Compound & Symmetry & Case & Theory & Remark & Result \\
\hline
SnAc2 & #62 & - & ML-r²SCAN & - & (ρλ)_max (worst transport axis) 56 ×10⁻¹⁶ Ω m² \\
Ni2MnLa & #63 & - & ML-r²SCAN & - & cohesive energy (E_coh) 4.3 eV atom⁻¹ \\
HgZn6Mg2Ca3O12 & #4 & - & ML-r²SCAN & - & highest infrared intensity among the vibrational modes 1670 km/mol \\
Ca3Ti3Cu2Sn6Pd2 & P-3m1 & - & ML-r²SCAN & - & L* value 75 \\
MoTi4N6 & #157 & - & ML-r²SCAN & - & universal anisotropy 0.09 \\
film of monoclinic Nb2Se(100) on fcc Ni(110) & - & - & ML-r2SCAN+rVV10 & - & minimum atom–atom distance between film and substrate 2.3 Å \\
IrCeAs & #62 & - & ML-r²SCAN & probably metallic, and in good metals electrons carry most of the heat & minimal lattice thermal conductivity (k_min) 0.61 W/mK \\
Mg2SnGeP4 & Pc & at 300 K & ML-r2SCAN+rVV10 & - & 50% thermal conductivity accumulation frequency 46 1/cm \\